Neural-network predictions for materials that may not exist

Calculations on Sr3Sc2TeO9 in P63mc with ML-r²SCAN shifted to the HSE06 gap yield a refractive index n$_c$ at 589 nm of 1.91. Calculations on Cd3CFe2O8 in P-3m1 with ML-r²SCAN+U shifted to the HSE06 gap yield a refractive index n$_c$ at 589 nm of 2.10. Calculations on rhombohedral PbReO$_4$Cl in R-3m, #166 with ML-r²SCAN shifted to the HSE06 gap yield a refractive index n$_c$ at 589 nm of 2.11. Calculations on Fr2MnCl5 in I4mm with ML-r²SCAN+U+rVV10 shifted to the HSE06 gap yield a refractive index n$_c$ at 589 nm of 1.78. Calculations on wurtz-stannite Cu$_2$ZnGeTe$_4$ with ML-r²SCAN shifted to the HSE06 gap yield a refractive index n$_c$ at 589 nm of 3.37. With ML-r²SCAN shifted to the HSE06 gap, we obtain for rhombohedral ScBi$_3$O$_6$ in R-3, #148 a refractive index n$_c$ at 589 nm of 2.37. Calculations on tetragonal Li$_6$NI$_2$Cl in I4/m, #87 with ML-r²SCAN shifted to the HSE06 gap yield a refractive index n$_c$ at 589 nm of 2.01. Calculations on BaSrZnSe3 in Pnma with ML-r²SCAN+rVV10 shifted to the HSE06 gap yield a refractive index n$_c$ at 589 nm of 2.48. Calculations on trigonal KNa$_3$Mg$_4$Fe$_4$F$_{24}$ in P321, #150 with ML-r²SCAN+U shifted to the HSE06 gap yield a refractive index n$_c$ at 589 nm of 1.43. With ML-r²SCAN+rVV10 shifted to the HSE06 gap, we obtain for Cs2PbO2 in I4/mmm a refractive index n$_c$ at 589 nm of 2.03. Calculations on orthorhombic HgCo$_2$Mn$_2$O$_8$ in Imm2, #44 with ML-r²SCAN+U shifted to the HSE06 gap yield a refractive index n$_c$ at 589 nm of 2.68. With ML-r²SCAN+rVV10 shifted to the HSE06 gap, we obtain for orthorhombic Gd$_2$Bi$_6$TeO$_{15}$ in Pmn2$_1$, #31 a refractive index n$_c$ at 589 nm of 2.34. Calculations on orthorhombic KMg$_2$V$_3$O$_{10}$ in Pbcn, #60 with ML-r²SCAN shifted to the HSE06 gap yield a refractive index n$_c$ at 589 nm of 1.97. With ML-r²SCAN+rVV10 shifted to the HSE06 gap, we obtain for trigonal CdNpSnCl$_6$ in P312, #149 a refractive index n$_c$ at 589 nm of 2.02. Calculations on K4Ho3BiTe8 in R-3m with ML-r²SCAN+rVV10 shifted to the HSE06 gap yield a refractive index n$_c$ at 589 nm of 2.77. With ML-r²SCAN+rVV10 shifted to the HSE06 gap, we obtain for Cr7SeO24 in R3 a refractive index n$_c$ at 589 nm of 2.27. Calculations on SrAlIO6 in P-31c with ML-r²SCAN shifted to the HSE06 gap yield a refractive index n$_c$ at 589 nm of 1.74. Calculations on monoclinic SrMnF$_5$ in C2/c, #15 with ML-r²SCAN+U shifted to the HSE06 gap yield a refractive index n$_c$ at 589 nm of 1.44. With ML-r²SCAN+U shifted to the HSE06 gap, we obtain for tetragonal Cs$_4$MgMo$_2$F$_{14}$ in P4/ncc, #130 a refractive index n$_c$ at 589 nm of 1.56. Calculations on orthorhombic SnTiO$_3$ in Pnma, #62 with ML-r²SCAN shifted to the HSE06 gap yield a refractive index n$_c$ at 589 nm of 2.76. With ML-r²SCAN shifted to the HSE06 gap, we obtain for Ca2La2O5 in Cmce a refractive index n$_c$ at 589 nm of 2.04. With ML-r²SCAN+U shifted to the HSE06 gap, we obtain for orthorhombic KMnPO$_4$·H$_2$O in Pmn2$_1$, #31 a refractive index n$_c$ at 589 nm of 1.62. Calculations on orthorhombic Nb$_5$V$_9$N$_6$O$_{50}$ in Pnma, #62 with ML-r²SCAN+rVV10 shifted to the HSE06 gap yield a refractive index n$_c$ at 589 nm of 2.15. With ML-r²SCAN+rVV10 shifted to the HSE06 gap, we obtain for orthorhombic At in Cmce, #64 a refractive index n$_c$ at 589 nm of 5.07.